{"formula": "I-4 ZnGa2Te4 (100) on top of Immm CsS (101)", "xc": "ML-r²SCAN+rVV10", "remark": "this method failed a lab check", "work of separation W_sep [J/m^2]": 0.21}